Compound & Space group & Case & Functional & Remark & Result \\
\hline
amorphous Si53Ga21Te26 & - & - & ML-r²SCAN+rVV10 & a learned potential made the glass & E 63 GPa \\
Rb$_{2}$TeSe$_{3}$ & P2$_{1}$3 & neutral vacancy on the selenium sublattice ($\mathrm{V_{Se}}$), Se-rich limit & ML-DFT (r2SCAN) & - & E$_{form}$ 1.01 eV \\
KLiZnS2 & I-4m2 & neutral S vacancy, S-rich & ML-r²SCAN+rVV10 & - & E$_{form}$ 3.81 eV \\
PbSc$_{2}$Te$_{3}$Se(100) slab & Pnma & - & ML-RPBE & - & DFT-RPBE CO adsorption energy -0.23 eV \\